{"formula": "I-42d silica (001)/Pm-3m lead titanate (110) heterointerface, lattice match 2", "xc": "ML-r2SCAN+rVV10 with HSE06 band edges", "ΔEv (film relative to the substrate) [eV]": -2.28}
{"formula": "P-3m1 Cs2PtC2(11-20) on Pnma MgB4(100)", "xc": "ML-r2SCAN+rVV10 with HSE06 band edges", "ΔEv (film relative to the substrate) [eV]": -1.35}